Estimated by a model fitted to DFT

Q: What does surrogate HSE06 give for interstitial aluminum diffusion in In2O3 (indium oxide) (No. 206) (bixbyite, q = +1)?
A: The migration barrier is 1.37 eV.

Q: What does ML-r2SCAN give for interstitial germanium diffusion in ZnS (zinc sulfide) (No. 216) (zinc-blende, q = +4)?
A: The migration barrier is 1.76 eV.